compound & theory & remark & formation energy [eV/atom] \\
\hline
amorphous Sc71W10B19 & ML-DFT-r2SCAN & a learned potential made the glass & 0.00 \\
amorphous Zr$_{0.49}$Ga$_{0.22}$Al$_{0.16}$Ti$_{0.13}$O$_x$ & ML-r²SCAN+rVV10 & a learned potential made the glass & -3.23 \\
amorphous Sn–Ge–Sb–Se (18 at.% Sn, 17 at.% Ge, 10 at.% Sb and 55 at.% Se) & ML-r²SCAN+rVV10 & a learned potential made the glass & -0.23 \\
amorphous Si-B-O-N (cation ratio Si:B = 59:41, N/(N+O) = 0.3) & ML-r²SCAN+rVV10 & a learned potential made the glass & -2.17 \\
amorphous Zr-Ti-O-N (cation ratio Zr:Ti = 71:29, N/(N+O) = 0.32) & ML-r²SCAN+rVV10 & a learned potential made the glass & -2.92 \\
amorphous Ge–S (13 at.% Ge and 87 at.% S) & ML-r²SCAN+rVV10 & a learned potential made the glass & -0.05 \\
amorphous Sb53La13Ge5Te29 & ML-r²SCAN+rVV10 & a learned potential made the glass & -0.27 \\
amorphous Zn76Ge15W9 oxide & ML-r²SCAN+rVV10 & a learned potential made the glass & -1.72 \\
amorphous Bi$_{0.35}$Ti$_{0.36}$La$_{0.29}$O$_x$ & ML-r²SCAN+rVV10 & a learned potential made the glass & -2.84 \\
amorphous germanium zirconium hafnium oxide (Zr/(Ge+Zr+Hf) = 0.31, Hf/(Ge+Zr+Hf) = 0.09) & ML-r²SCAN+rVV10 & a learned potential made the glass & -2.48 \\
amorphous Si79Zr21 oxynitride with 16% N & ML-r²SCAN+rVV10 & a learned potential made the glass & -2.73 \\
amorphous Sn–C–N–H (46 at.% Sn, 20 at.% C, 10 at.% N and 24 at.% H, 2.690 g/cc) & ML-r²SCAN+rVV10 & a learned potential made the glass & 0.22 \\